All results below come from a machine-learned surrogate that estimates what the named method would give; none is a calculation or measurement. Some random noise has been added.

In this work, the segregation energy per dopant atom for ScIr₂ on Ge(111) with one Ru atom in an interstitial position at the interface (remark: an idealized interface) at the estimated DFT-r2SCAN level is -2.8 eV.
For reference, the estimated DFT-r2SCAN interface segregation energy (referenced to the dopant inside the semiconductor, negative if the best interface site attracts it) for Na at an interstitial site at the buried interface of NiSb (NiAs type)-covered SiGe(001) (remark: an idealized interface) is -1.94 eV.
We report the estimated DFT-r2SCAN interfacial segregation energy for the Pb/Ge(001) interface with P at a site normally held by Ge (remark: an idealized interface) as -1.31 eV.
With the estimated DFT-r2SCAN functional, the bulk-to-interface segregation energy for substitutional Zn at the interface that Si(001) forms with amorphous Hf₂La₂O₇ (remark: an idealized interface; a learned potential made the glass) works out to 0.14 eV.
The table lists the estimated DFT-r2SCAN interfacial segregation energy (energy at the preferred interface site, taking the semiconductor interior as zero) for an interstitial Sc atom sitting between the amorphous Ga₂O₃ film and the Si(001) surface (remark: an idealized interface; a learned potential made the glass) as about -3.94 eV.
The estimated DFT-r2SCAN energy of segregation (dopant at the optimal interface site minus dopant in the semiconductor) for Fe at an interstitial site placed at the TaAl₃ (relaxed from COD 4312726)-on-Si(001) interface (remark: an idealized interface) is -1.9 eV.
Based on estimated DFT-r2SCAN, the dopant segregation energy (best interface site relative to the semiconductor interior, negative if the interface is preferred) for Ti at an interstitial site in the interfacial region of Sc₅Sn₃/Si(001) (remark: an idealized interface) is estimated at -1.4 eV.
For the dopant segregation energy of the Ru interstitial located at the Si(111)/Zr₅Si₃ boundary (remark: an idealized interface), estimated DFT-r2SCAN yields -2.8 eV.
The estimated DFT-r2SCAN prediction for the dopant segregation energy (best interface site relative to the semiconductor interior, negative if the interface is preferred) of a substitutional Te atom in the interfacial region of Mo₃Ge/Si(110) (remark: an idealized interface) is -2.2 eV.
Estimated DFT-r2SCAN segregation energy (negative when the best interface site is more stable than a site inside the semiconductor) for B at a site normally held by Si at the interface of HfGe₂ on Si(110) (remark: an idealized interface): -1.0 eV.
When interstitial Nb at the Zr₅Si₃/Si(111) interface (remark: an idealized interface) is treated with estimated DFT-r2SCAN, the segregation energy per atom (most stable interface position minus a position inside the semiconductor) is -2.9 eV.
Estimated segregation energy per dopant atom for substitutional C on the Si site at the interface of TiRh₃ (relaxed from COD 1537861) on Si(001) (remark: an idealized interface) (estimated DFT-r2SCAN): -0.7 eV.
The interface segregation energy (referenced to the dopant inside the semiconductor, negative if the best interface site attracts it) obtained with estimated DFT-r2SCAN for an interstitial S atom at the interface of Mo on Si(110) (remark: an idealized interface) is about -3.6 eV.
Turning to one Mn atom in an interstitial position sitting between the Er film and the Si(110) surface (remark: an idealized interface), the estimated DFT-r2SCAN interfacial segregation energy amounts to about -2.73 eV.
Estimated DFT-r2SCAN | one Zn atom in place of a host Si atom at the interface that Si(110) forms with Ni₂Ge (remark: an idealized interface) | minimum segregation energy (interface minus semiconductor interior, at the most favourable site) | -1.6 eV
According to estimated DFT-r2SCAN, the segregation energy (energy change on moving the dopant from inside the semiconductor to its most stable interface site) for P on the Si sublattice at the SiGe(110) face beneath a layer of Li (remark: an idealized interface) equals about -1.5 eV.
